| compound | space group | theory | electron DOS mass m$_{de}$ [m₀] |
|---|---|---|---|
| Ba1 F8 Sr3 | P1 | ML-r²SCAN | 0.54 |